| compound | space group | method | E_f [eV per atom] |
|---|---|---|---|
| AuIr6As | P4/mmm | ML-r²SCAN | 0.18 |
| LiCa2MgH12Ir2 | F-43m | ML-r²SCAN | -0.52 |